Formula; Symmetry; Theory; Remark; Largest spin moment within a sphere [μB]
CuHgZnBr5; C222; ML-r²SCAN+rVV10; -; 0.6
rhodium chromium germanide (Rh2CrGe); Fm-3m; ML-r2SCAN meta-GGA; -; 3.1
Sm4NiMn; P4/mcc; ML-r2SCAN meta-GGA; 4f moments left out; 3.8
Ca4Mn6V3Co2NiO24; P1; ML-r2SCAN meta-GGA; -; 3.4
Ti3GaCu12Au8 intermetallic; P6_3/mmc; ML-r2SCAN meta-GGA; -; 0.5
La9Zn2In2Fe2Pt9; P2/c; ML-r2SCAN meta-GGA; -; 2.9
RbK2Ni2F7; I4/mmm; ML-r²SCAN+U; -; 1.7
HfZr2Co2Ag2Si4; Pm; ML-r2SCAN meta-GGA; -; 0.7
CaCrInFeB28; C2/c; ML-r2SCAN meta-GGA; -; 2.3
barium ruthenium oxide (BaRuO4); P2_1/c; ML-r2SCAN meta-GGA; -; 0.8
Cu2VSe3; P21/m; ML-r²SCAN+rVV10; -; 1.4
Sm2MnRu3 intermetallic; P6_3/mmc; ML-r2SCAN meta-GGA; 4f moments left out; 3.5
La2Cd6IrRh intermetallic; Imm2; ML-r2SCAN meta-GGA; -; 0.3
V5Au intermetallic; Cmmm; ML-r2SCAN meta-GGA; -; 1.2
ruthenium chromium fluoride (RuCrF3); Pccn; ML-r²SCAN+U+rVV10; -; 3.1
yttrium cobalt phosphide (YCoP2); P4/nmm; ML-r2SCAN meta-GGA; -; 0.5
Al6Co2TcPd3Pt6; P4/mmm; ML-r2SCAN meta-GGA; -; 1.9
Mg3Be2Re6N13; Immm; ML-r2SCAN meta-GGA; -; 0.3
silver zirconium vanadium oxide (AgZrVO6); C2/c; ML-r2SCAN meta-GGA; -; 0.5
calcium ruthenium fluoride (CaRuF7); P2_1/c; ML-r2SCAN meta-GGA; -; 1.6
PrCoSi; P4/nmm; ML-r2SCAN meta-GGA; 4f moments left out; 0.9
scandium manganese niobium carbide (Sc4Mn2Nb3C3); C2/c; ML-r2SCAN meta-GGA; -; 3.1
strontium manganese phosphide (SrMn4P12); P-43m; ML-r2SCAN meta-GGA; -; 2.5
Ca4Co9Ge6P3; P1; ML-r²SCAN+rVV10; -; 0.7